Estimates from a network trained on simulations (not simulated directly):

With an ML model of a dielectric-dependent hybrid + spin-orbit coupling, we obtain for a La0.5Bi0.5Al0.75In0.25O3/SrTi0.5Sn0.5O3 heterostructure grown on KTaO3(001) (remark: this method failed a lab check) a conduction band offset E_c(SrSn0.5Ti0.5O3) − E_c(La0.5Bi0.5Al0.75In0.25O3) of 0.43 eV.
Calculations on amorphous Fe63Na26Hf11 with ML-r²SCAN (remark: a learned potential made the glass; the modulus is about 15% above a fully relaxed glass's) yield a Young's modulus E of 56 GPa.
Calculations on the (001) surface of TiNi15Cu14H16 [P4] with ML-RPBE yield a RPBE-calculated hydrogen adsorption energy ΔE_H* of -0.04 eV.
With ML-r²SCAN, we obtain for Hf2Fe3Co2SiB8 [I-4m2] a bulk modulus B of 250 GPa.
With ML-r²SCAN+D3, we obtain for germanium-selenium-sulfur glass (16 at.% Ge, 49 at.% Se and 35 at.% S) (remark: a learned potential made the glass) an estimated E_g excluding tail states of 1.98 eV.
With ML-HSE06, we obtain for the (01-1) surface of Sr2Ni2CoF12 [P-1] (from the bulk band edges) an ionization potential of 9.14 eV.
Calculations on MgLa2O4 [P21] with ML-HSE06 yield an estimated bandgap of 4.96 eV.
Calculations on Cs2KIrCl6 [Fm-3m] with ML-r²SCAN yield a r2SCAN-calculated ε_inf of 2.93.